Predictions of a model fitted to DFT (not first-principles results)

Within ML-r2SCAN with HSE06 band edges, the TiPt3/3C-SiC (001) metal-semiconductor junction (remark: this method failed a lab check) is found to have an electron injection barrier of 0.70 eV.